Properties predicted by machine learning for real and hypothetical materials (not calculations).

Calculations on triclinic SrLa2O4 (P1, #1) (evaluated at temperature T = 300 K) with ML-r²SCAN yield a percentage of the inverse lifetime of heat-carrying phonons due to four-phonon collisions of 7.0. With ML-r²SCAN, we obtain for tetragonal CaRuO4 (I4_1/amd, #141) (evaluated at temperature T = 300 K) a percentage of the inverse lifetime of heat-carrying phonons due to four-phonon collisions of 19.3. Calculations on monoclinic K2LiAsO4 (P2_1, #4) (evaluated at temperature T = 300 K) with ML-r²SCAN yield a percentage of the inverse lifetime of heat-carrying phonons due to four-phonon collisions of 26.6. With ML-r²SCAN, we obtain for orthorhombic SrGaON (Pca2_1, #29) (evaluated at temperature T = 300 K) a percentage of the inverse lifetime of heat-carrying phonons due to four-phonon collisions of 5.44. With ML-r2SCAN+rVV10, we obtain for tetragonal AgIn3P2S2 (P-4m2, #115) (evaluated at temperature T = 300 K) a percentage of the inverse lifetime of heat-carrying phonons due to four-phonon collisions of 34.1. Calculations on monoclinic La5YLu4Sc4O21 (Pm, #6) (evaluated at temperature T = 300 K) with ML-r²SCAN yield a percentage of the inverse lifetime of heat-carrying phonons due to four-phonon collisions of 10.7. With ML-r²SCAN, we obtain for Ba2Y(CO3)2F3 (Pbcn) (at 300 K) a percentage of the inverse lifetime of heat-carrying phonons due to four-phonon collisions of 10.8. Calculations on Ba4Mg(PuN2)4F2 (P1) (at 300 K) with ML-r²SCAN yield a percentage of the inverse lifetime of heat-carrying phonons due to four-phonon collisions of 9.4. Calculations on hexagonal Sc3MnInS7 (P6_3, #173) (evaluated at temperature T = 300 K) with ML-r²SCAN yield a percentage of the inverse lifetime of heat-carrying phonons due to four-phonon collisions of 6.6. Calculations on orthorhombic BaLaAgTe2S (Cmcm, #63) (evaluated at temperature T = 300 K) with ML-r2SCAN+rVV10 yield a percentage of the inverse lifetime of heat-carrying phonons due to four-phonon collisions of 8.7. With ML-r²SCAN, we obtain for melilite-type La2Be2GeO7 (evaluated at temperature T = 300 K) a percentage of the inverse lifetime of heat-carrying phonons due to four-phonon collisions of 3.80. Calculations on monoclinic AgZrF4 (C2/m, #12) (evaluated at temperature T = 300 K) with ML-r²SCAN yield a percentage of the inverse lifetime of heat-carrying phonons due to four-phonon collisions of 22.9. Calculations on monoclinic CuCdO2 (C2/m, #12) (evaluated at temperature T = 300 K) with ML-r2SCAN+U yield a percentage of the inverse lifetime of heat-carrying phonons due to four-phonon collisions of 8.2. Calculations on SrTe(PtO4)2 (C2/c) (at 300 K) with ML-r²SCAN yield a percentage of the inverse lifetime of heat-carrying phonons due to four-phonon collisions of 4.54. With ML-r2SCAN+U, we obtain for tetragonal NiOF3 (P4_1, #76) (evaluated at temperature T = 300 K) a percentage of the inverse lifetime of heat-carrying phonons due to four-phonon collisions of 16.7. Calculations on CaV(FeO3)2 (P-1) (at 300 K) with ML-r2SCAN+U yield a percentage of the inverse lifetime of heat-carrying phonons due to four-phonon collisions of 5.72.